README: all listed values are machine-learned estimates of what the stated method would give and should not be cited as calculations or measurements. Some random noise has been added.

In this work, the binding energy (separated minus paired, all defects neutral) for the 1NN complex of Co occupying one Si site with an extra Cr atom between lattice sites in SiGe, ordered as zinc blende (the real alloy is random) at the estimated HSE06 level is 2.1 eV.
Density functional theory with estimated HSE06 puts the capture energy (drop in energy on adding one neutral interstitial to the neutral cluster) for one F atom in an interstitial position trapped by a vacancy whose nearest neighbours include one Bi in Ge at 1.5 eV.
According to estimated HSE06, the total vacancy-dopant binding energy for the vacancy-dopant cluster Bi2Ge2V in Si (remark: all defects neutral) equals 4.83 eV.
At the estimated r2SCAN level, the segregation energy (minimum dopant energy over interface sites minus its energy within the semiconductor) for an extra Cr atom between lattice sites at the interface of Ge(001) with an overlayer of ZrGe (remark: an idealized interface) is about -3.17 eV.
In estimated r2SCAN, the relaxed work of adhesion associated with Au(001)/anti-CdI2-type Nb2C(01-12) with C at an areal density of 2.6 nm^-2 between film and substrate (remark: not checked against measurements) is about 2.21 J/m².
As for a layer of Ir(111) on a substrate of OsB2(210) (ruthenium diboride structure) with 1.0e15 O atoms per square centimetre sandwiched between them (remark: this method has passed no lab check, and failed one on pairs that react), the work of separation (relaxed separated slabs minus the joined interface, per unit area, with the impurity on its preferred side) with estimated r2SCAN+rVV10 comes out at 1.19 J/m2.
The estimated HSE06 value of the defect-pair binding energy (all species neutral, positive for attraction) for the Cd_Si substitutional defect directly beside substitutional Ni on the Si site in SiGe (F-43m) is -0.17 eV.
Estimated HSE06 | Ru at an interstitial site and H at an interstitial site side by side in cubic BN | neutral-pair binding energy | 2.2 eV
Our estimated HSE06 estimate of the defect-pair binding energy for the Cr_i defect and Ag substituting for Al side by side in AlN (remark: all defects neutral) is 5.44 eV.
The estimated r2SCAN prediction for the interfacial segregation energy of the Sn-on-Si substitution placed at the TiN (rock salt)-on-Si(111) interface (remark: an idealized interface) is -0.9 eV.
Applied to the Ag(111)/Co2Si-type Ni2Si(210) interface with a sheet density of 7.3e14 Cr atoms per cm² (remark: not checked against measurements), estimated r2SCAN gives the relaxed work of separation (impurity left on the energetically preferred surface) as about 2.1 J/m2.
In estimated HSE06, the association energy (energy released on pairing, with all species neutral) associated with a single Cl atom replacing O immediately neighbouring a single Sc atom replacing Ge in rutile GeO2 is 3.46 eV.
Evaluating the relaxed work of adhesion for the Os(0001)/W-ended WC(0001) (tungsten carbide structure) boundary decorated with H impurities at 8.0e14 cm⁻² (remark: not checked against measurements) with estimated r2SCAN gives 4.0 J/m2.
Checked the estimated r2SCAN interface segregation energy for Yb on Si(110) with an extra Ta atom between lattice sites at the interface (remark: an idealized interface) and got -1.39 eV.
